Approximate values from a learned model for possibly hypothetical materials:

Crystal  Symmetry  Theory  Smallest principal plasma frequency [eV]
orthorhombic Co₄Ho₃Ir  Pmmm  ML-r²SCAN  1.8
hexagonal SiYZn  P6₃/mmc  ML-r²SCAN  3.1